Predictions of a model fitted to DFT for real and hypothetical materials (not first-principles results)

melt-quenched amorphous Zr0.62Co0.21B0.17 was studied in ML-DFT (r2SCAN) (remark: a learned potential made the glass), where its formation energy equals -0.15 eV/atom.
glassy Ti0.39La0.39Al0.22O1.7 was studied in ML-r2SCAN+rVV10 (remark: a learned potential made the glass), where its formation energy equals -3.53 eV/atom.
Within ML-r2SCAN+rVV10, glassy Sb0.36B0.07Se0.57 (remark: a learned potential made the glass) is found to have a formation energy of -0.20 eV/atom.
Within ML-r2SCAN+rVV10, amorphous Hf82Nb10Zr8 oxide (remark: a learned potential made the glass) is found to have a formation energy of -3.63 eV/atom.